Values estimated by a neural network for possibly hypothetical materials

LiTbO2 (space group Pnma)
functional: ML-r2SCAN meta-GGA
electron band mass: 0.98 m_0

melt-quenched amorphous Hf31.5Si6.9O30.8N30.8
functional: ML-r²SCAN+rVV10
remark: a learned potential made the glass
density (d): 8.97 g/cm^3

melt-quenched amorphous Si17.6Ta10.5Y5.8O58.2N7.9
functional: an ML model of a learned potential
mass per unit volume: 4.59 g/cm^3

LaAlN2 (space group I-42d)
functional: ML-HSE06 hybrid DFT
remark: without LO-TO splitting
highest Γ-point phonon frequency: 746 cm-1

Ca20Al4Si3NiSb4 (space group P63/mmc)
functional: ML-r2SCAN meta-GGA
unscreened plasma frequency: 1.06 eV

Bi(0001) [R-3m] deposited on Hf2Ge(211) [I4/mcm], lattice match 4
functional: ML-r²SCAN+rVV10
remark: this method failed a lab check
work of separation per unit area: 1.34 J m-2

Sr (space group Fm-3m), dilute solid solution of bismuth
functional: ML-r2SCAN meta-GGA
solution energy relative to the elemental solute: -1.99 eV

HgGa4P4Se (space group R3m), Li on Hg's site
functional: ML-r²SCAN with HSE06 band edges
remark: further charges may be stable
(0/-) CTL above the VBM: 0.03 eV

Lu4Cr4In3C7 (space group C2/m)
functional: ML-r²SCAN, quasi-harmonic to first order
mean linear thermal expansion coefficient at 300 K from r2SCAN: 8.2 10⁻⁶/K

RaLa2O4 (space group Cmcm)
functional: ML-PBE0
ε(0): 29.6

Zn3CoF8 (space group P-421c)
functional: ML-r²SCAN+U+rVV10
remark: without LO-TO splitting
highest Γ-point phonon frequency: 524 cm-1

LaOs2 on AlN(0001)
functional: ML-r²SCAN with HSE06 band edges
remark: this method failed a lab check
Schottky barrier height for electrons: 2.56 eV

amorphous SiO2–HfO2 dielectric stack incorporating a layer of V–Ti–O with cation fractions of 75% V and 25% Ti
functional: ML-r2SCAN meta-GGA
remark: a learned potential made the glass; this method failed a lab check; the HfO2 is largely crystalline
ΔVt: -0.220 V

Ba4Ge3TiO12 (space group I4mm), V_Ba migration, ion charge: 2, path: the easiest
functional: ML-r²SCAN on a learned potential's paths
migration barrier E_m: 3.96 eV

FeP2Ge (space group Cmce)
functional: ML-r2SCAN meta-GGA
E_form: -0.10 eV/atom

melt-quenched amorphous selenium-sulfur (96 at.% Se and 4 at.% S)
functional: ML-r²SCAN with HSE06's shift
remark: a learned potential made the glass; this method failed a lab check
predicted Tauc band gap: 1.49 eV

Sr2TiIrO6 (space group C2/m)
functional: ML-r2SCAN meta-GGA
remark: without LO-TO splitting
highest Γ-point phonon frequency: 805 cm-1

Hf2Ag3Au (space group P4mm), (100) surface
functional: ML-RPBE
energy of oxygen adsorption with the revised Perdew–Burke–Ernzerhof (RPBE) functional: -2.09 eV

(100)-oriented Sr8PtSi2O14 surface (space group C2), from the bulk band edges
functional: ML-HSE06 hybrid DFT
ionization energy: 4.93 eV

Ca2LaZr3In3Rh15 (space group I4/mmm), (112) surface
functional: ML-DFT (PBEsol)
specific surface energy: 1.81 J m-2

amorphous SiO2–HfO2 dielectric stack incorporating a layer of Sr–Tl–O with cation fractions of 50% Sr and 50% Tl
functional: ML-r2SCAN meta-GGA
remark: a learned potential made the glass; this method failed a lab check; the HfO2 is largely crystalline
ΔVt: -1.177 V

NaMgAlO3 (space group P3m1)
functional: ML-HSE06 hybrid DFT
predicted bandgap energy: 6.17 eV

ScIrH6 (space group R-3m), (10-10) surface
functional: ML-r2SCAN meta-GGA
specific surface energy: 0.28 J m-2

CuMg2GaTe4 (space group I-42m), neutral Cu vacancy, Cu-rich
functional: ML-r²SCAN+rVV10
formation energy E_f: 0.51 eV

Ba2AgP (space group R3m), (02-21) surface
functional: ML-r²SCAN+rVV10
specific surface energy: 0.50 J m-2

WNi4/Cd2SeTe(001)
functional: ML-r²SCAN with HSE06 band edges
remark: this method failed a lab check
Schottky barrier height for electrons: 0.16 eV

(10-11)-oriented Tc3Te4 surface (space group R-3)
functional: ML-r2SCAN meta-GGA
r2SCAN-calculated hydrogen adsorption energy ΔE_H: 0.09 eV

Zr8ZnSn2 (space group C2/m)
functional: ML-r²SCAN+rVV10
unscreened plasma frequency: 2.17 eV

pyrochlore Ho2Mn2O7, V_Ho migration, ion charge: 2, path: the easiest
functional: ML-r²SCAN on a learned potential's paths
migration barrier E_m: 2.90 eV

amorphous SiO2/HfO2 with an oxide layer of 50% Ga and 50% Tc
functional: ML-r2SCAN meta-GGA
remark: a learned potential made the glass; this method failed a lab check; the HfO2 is largely crystalline
ΔVt: -0.064 V

amorphous As25Sb11Se49Te15
functional: ML-r²SCAN+D3
remark: a learned potential made the glass
predicted E_g (without band tails): 1.38 eV

Be4Sb2Te3 (space group P2221)
functional: ML-r2SCAN meta-GGA
direction-averaged phonon thermal conductivity of the isotopically pure crystal at 300 K from the Boltzmann transport equation with r2SCAN: 26.9 W m-1 K-1